Fe2PdS4 (Cmm2) was studied in ML-r2SCAN+rVV10, where its estimated energy gap equals 0.2 eV.